{"compound": "intermetallic Cu₂AuCr₃", "space_group": "Cmmm", "method": "ML-DFT-r2SCAN", "interband imaginary permittivity ε″ at 2 eV": 19.7}
{"compound": "intermetallic ScNi₄Cr₃", "space_group": "R3̄m", "method": "ML-DFT-r2SCAN", "interband imaginary permittivity ε″ at 2 eV": 21.3}
{"compound": "intermetallic SnCaAl", "space_group": "P6₃/mmc", "method": "ML-DFT-r2SCAN", "interband imaginary permittivity ε″ at 2 eV": 27.9}
{"compound": "TmNiI2", "space_group": "Cmcm", "method": "ML-DFT-r2SCAN", "interband imaginary permittivity ε″ at 2 eV": 5.32}
{"compound": "intermetallic Sc₄Cu₃Sn", "space_group": "Pmm2", "method": "ML-DFT-r2SCAN", "interband imaginary permittivity ε″ at 2 eV": 12.6}
{"compound": "intermetallic ZrIn", "space_group": "C2/m", "method": "ML-DFT-r2SCAN", "interband imaginary permittivity ε″ at 2 eV": 21.1}
{"compound": "yttrium telluride YTe", "space_group": "Fm3̄m", "method": "ML-r²SCAN+rVV10", "interband imaginary permittivity ε″ at 2 eV": 2.45}
{"compound": "MgPt2Zn3Si2", "space_group": "P3m1", "method": "ML-DFT-r2SCAN", "interband imaginary permittivity ε″ at 2 eV": 15.4}
{"compound": "Ir₂Zr₆NSe₃", "space_group": "C2/m", "method": "ML-DFT-r2SCAN", "interband imaginary permittivity ε″ at 2 eV": 14.3}
{"compound": "copper nickel silver fluoride Cu₃Ni₅Ag₂F₂₀", "space_group": "Cmmm", "method": "ML-r²SCAN+U", "interband imaginary permittivity ε″ at 2 eV": 0.663}
{"compound": "intermetallic Ca₅ZnMn₂", "space_group": "Immm", "method": "ML-DFT-r2SCAN", "interband imaginary permittivity ε″ at 2 eV": 8.9}
{"compound": "intermetallic Ga₂Ti₅Mn", "space_group": "Pc", "method": "ML-DFT-r2SCAN", "interband imaginary permittivity ε″ at 2 eV": 23.4}
{"compound": "Pd₂Re₅In₁₆Y₆Sr₆", "space_group": "P1", "method": "ML-DFT-r2SCAN", "interband imaginary permittivity ε″ at 2 eV": 21.0}
{"compound": "intermetallic BaRh₂Ga", "space_group": "R3m", "method": "ML-DFT-r2SCAN", "interband imaginary permittivity ε″ at 2 eV": 13.9}
{"compound": "silver gold selenide AgAuSe₂", "space_group": "P2₁/c", "method": "ML-DFT-r2SCAN", "interband imaginary permittivity ε″ at 2 eV": 11.7}
{"compound": "intermetallic W₃Mn₈Al", "space_group": "P3m1", "method": "ML-DFT-r2SCAN", "interband imaginary permittivity ε″ at 2 eV": 30.5}
{"compound": "ZrTi13Cr3C10Se", "space_group": "P63mc", "method": "ML-DFT-r2SCAN", "interband imaginary permittivity ε″ at 2 eV": 18.0}
{"compound": "Ba2Zn3In", "space_group": "Cm", "method": "ML-DFT-r2SCAN", "interband imaginary permittivity ε″ at 2 eV": 15.7}
{"compound": "titanium manganese phosphide TiMn₃P₂", "space_group": "C2/m", "method": "ML-DFT-r2SCAN", "interband imaginary permittivity ε″ at 2 eV": 23.0}
{"compound": "intermetallic Au₄In₃Sn₃", "space_group": "P3m1", "method": "ML-DFT-r2SCAN", "interband imaginary permittivity ε″ at 2 eV": 25.5}
{"compound": "ruthenium platinum copper silicide RuPtCuSi", "space_group": "F4̄3m", "method": "ML-DFT-r2SCAN", "interband imaginary permittivity ε″ at 2 eV": 17.2}
{"compound": "Ti5Mo2", "space_group": "R-3m", "method": "ML-DFT-r2SCAN", "interband imaginary permittivity ε″ at 2 eV": 21.4}
{"compound": "intermetallic Sc₆Rh₅Cu", "space_group": "Cmmm", "method": "ML-DFT-r2SCAN", "interband imaginary permittivity ε″ at 2 eV": 8.8}
{"compound": "intermetallic Sr₅Al₄Zn₄Ir", "space_group": "R3m", "method": "ML-DFT-r2SCAN", "interband imaginary permittivity ε″ at 2 eV": 15.0}